These calculated values have been blurred a little, so none is exact

The Zn_Si substitutional defect with C substituting for Si as its nearest neighbour in diamond cubic Si (Fd-3m) was studied in approximate HSE06, where its CBM-referenced depth of ε(0/-1) equals 0.49 eV.
Within approximate HSE06, the La_Zr substitutional defect and a single La atom replacing Zr side by side in Hf0.5Zr0.5O2 in hafnia's polar orthorhombic form, with Hf and Zr in alternate (001) planes (remark: La_Zr–La_Zr(0) has rearranged away from the named sites; the host may rearrange around La_Zr–La_Zr(0)) is found to have a CBM-referenced depth of ε(0/-2) of 3.93 eV.